{"compound": "Mg4InAlC2", "space_group": "P-6m2", "method": "ML-r2SCAN", "lightness in the CIE L*a*b* color space": 80.0}
{"compound": "SrCuCrF6", "space_group": "#19", "method": "ML-r²SCAN+U", "vibrational Helmholtz energy A_vib at 1000 K [meV atom⁻¹]": -312}